# Machine-learning estimates (not first-principles results)

According to ML-r2SCAN+rVV10, the RbAgO (110) (I4/mmm)/SbI3 (0001) (R-3) interface (remark: this method failed a lab check) has a work of separation per unit area of 0.2 J/m².
At the ML-r2SCAN+rVV10 level, a (101) slab of monoclinic ZnC4HO4N3·2H2O [No. 14] shows a γ_surf of 0.3 J/m².
At the ML-DFT (r2SCAN) level, Si (001) contacted by NiGa, with interfacial Te shows an interface energy E_int of 0.8 J/m².
At the ML-r2SCAN+rVV10 level, a neutral sodium vacancy in rhombohedral TaTiBaNaO6 [No. 160] (Na-rich) shows a ΔE_f of 4.5 eV.
At the ML-r2SCAN+rVV10 level, tungsten niobium oxide glass (W0.59Nb0.41O2.795) (remark: a learned potential made the glass) shows a formation energy relative to the pure elements of -2.4 eV/atom.
According to ML-DFT (r2SCAN), the amorphous SiO2/HfO2 interface modified by an oxide layer of 75 at.% Po and 25 at.% Lu on a cation basis (remark: a learned potential made the glass; this method failed a lab check; the HfO2 is largely crystalline) has a change in threshold voltage of -0.77 V.
According to ML-DFT (r2SCAN), monoclinic CdCuAg2F6 [No. 14] has an effective mass of holes of 9 m_e.
At the ML-r2SCAN+rVV10 level, CaRhTe [P-6m2] shows a bulk modulus of 77 GPa.
At the ML-r2SCAN with HSE06 band edges level, an oxygen vacancy in monoclinic LiC2O2 [No. 12] (in the growth that favours it most) (remark: further charges may be stable) shows a defect formation energy at mid-gap of 2.3 eV.
According to ML-RPBE, a (1-10) slab of monoclinic NpCr2Li3S6 [No. 12] has a DFT-RPBE adsorption energy E_ads of H of 0.3 eV.
According to ML-DFT (r2SCAN), monoclinic B3C10N3 [No. 8] has a shear modulus of 103 GPa.
According to ML-hybrid DFT (HSE06), monoclinic TeSO4 [No. 5] (remark: without LO-TO splitting) has a highest Γ-point phonon frequency of 1054 1/cm.
According to ML-r2SCAN+rVV10, WSi2N4 monolayer on a Rh (110) electrode has a work of adhesion W_adh for rigid separation of 0.8 J/m².
According to ML-r2SCAN+rVV10 with HSE06 band edges, a film of Ir (111) on LaGaO3 (010) (orthorhombic perovskite type) has an n-type Schottky barrier of 3.0 eV.
According to ML-hybrid DFT (HSE06), cubic FeMn2AsO6 [No. 225] has an ε_∞ of 4.8.
At the ML-DFT (r2SCAN) level, amorphous Te8P5Se87 (remark: a learned potential made the glass) shows a static dielectric constant of 11.
According to ML-DFT (r2SCAN), triclinic VZn2O2F5 [No. 2] (remark: without LO-TO splitting) has a highest Γ-point phonon frequency of 996 1/cm.
At the ML-DFT (r2SCAN) level, amorphous Si65Ge20Fe9La6 oxide (remark: a learned potential made the glass) shows a static dielectric constant of 5.5.
At the ML-DFT (r2SCAN) level, tetragonal Al4Mg8La [No. 139] shows a bulk modulus of 52 GPa.
At the ML-r2SCAN with HSE06 band edges level, a potassium dopant on a strontium site in rhombohedral Nb2Sr4TeO12 [No. 160] (in the growth that favours it most) (remark: further charges may be stable) shows a defect formation energy at mid-gap of 0.3 eV.
At the ML-DFT (r2SCAN) level, Lu3Mo on amorphous ZrO2 (remark: a learned potential made the glass; this method failed a lab check) shows an EWF of 3.6 eV.
According to ML-DFT (r2SCAN), a (021) slab of monoclinic La2B8O15 [No. 13] has a valence band maximum below the vacuum level of 6.9 eV.
According to ML-r2SCAN with HSE06 band edges, InGaAs2 (110) contacted by TaS2 (remark: this method failed a lab check) has an n-type Schottky barrier of 0.0 eV.
According to ML-r2SCANh, LaSiP2F [C2221] has a total (electronic + ionic) dielectric constant of 17.